tetragonal Gd<sub>2</sub>Hf<sub>2</sub>O<sub>5</sub>Te<sub>2</sub> [I4/mmm, no. 139] was studied in ML-r2SCAN+rVV10, where its Debye temperature of the mean phonon frequency equals 497 K.
Within ML-r2SCAN+rVV10 with HSE06 band edges, Pbcn AlTaO4(010) on P42/mnm MgF2(110) is found to have a conduction offset (film less substrate) of -1.7 eV.
Within ML-r²SCAN, orthorhombic Ba<sub>2</sub>Ni<sub>2</sub>Sn [Immm, no. 71] is found to have a Young's modulus of 44 GPa.
the InF<sub>3</sub>(01-12)/PdSe(100) interface was studied in ML-r2SCAN+rVV10, where its interface dipole equals 1.0 eV.
LaScTe2 [R-3m] was studied in ML-r2SCAN+rVV10, where its least unscreened plasma energy over polarisations equals 4.4 eV.
trigonal MgTa<sub>2</sub>Al<sub>4</sub> [P-31c, no. 163] was studied in ML-r²SCAN, where its elastic constant (C12) equals 78 GPa.
Within ML-r²SCAN, orthorhombic SrSn<sub>6</sub>ON<sub>8</sub> [Imm2, no. 44] is found to have a refractive index of 2.4.
monoclinic FeGeAs [P2<sub>1</sub>/c, no. 14] was studied in ML-r²SCAN, where its states at Fermi level with spin-orbit coupling equals 0.16 per eV per atom.
orthorhombic La<sub>2</sub>Co<sub>2</sub>SiC [Immm, no. 71] was studied in ML-r²SCAN, where its longitudinal sound speed equals 4.7 km/s.
Within ML-r2SCAN+U, monoclinic Y<sub>2</sub>NiSiO<sub>6</sub> [P2<sub>1</sub>, no. 4] is found to have an estimated least direct gap with spin-orbit coupling of 3.9 eV.
monoclinic Sc<sub>2</sub>Pd<sub>2</sub>GeAl<sub>3</sub> [Cm, no. 8] was studied in ML-r²SCAN, where its permittivity at 633 nm (ε2) equals 21.
Within ML-r²SCAN, Li3MoO4F [Pnma] is found to have a hole mass (along c) of 7 m_e.